Predictions of a model fitted to DFT for known or invented materials

Calculations on Fe0.51Ta0.2Si0.29 metallic glass with ML-r2SCAN (remark: a learned potential made the glass) yield a density of 9.31 g/cm³.

With ML-r²SCAN+rVV10, we obtain for a-B0.54Y0.46O1.5 (remark: a learned potential made the glass) a density of 3.92 g/cm³.

Calculations on a-Ge0.25Te0.33Se0.35S0.07 with ML-r²SCAN+rVV10 (remark: a learned potential made the glass) yield a density of 4.62 g/cm³.

With ML-r²SCAN+rVV10, we obtain for amorphous Si46In45Sr9 oxynitride with 27% N (remark: a learned potential made the glass) a density of 4.82 g/cm³.

Calculations on a-Te0.67Zn0.21Sn0.12O1.79 with ML-r²SCAN+rVV10 (remark: a learned potential made the glass) yield a density of 5.62 g/cm³.

Calculations on a-Sn0.53In0.37W0.1O1.915 with ML-r²SCAN+rVV10 (remark: a learned potential made the glass) yield a density of 6.76 g/cm³.

With ML-r²SCAN+rVV10, we obtain for amorphous Sn27As13Te43Se17 (remark: a learned potential made the glass) a density of 5.62 g/cm³.

With ML-r2SCAN, we obtain for Fe0.5Y0.24P0.26 metallic glass (remark: a learned potential made the glass) a density of 5.73 g/cm³.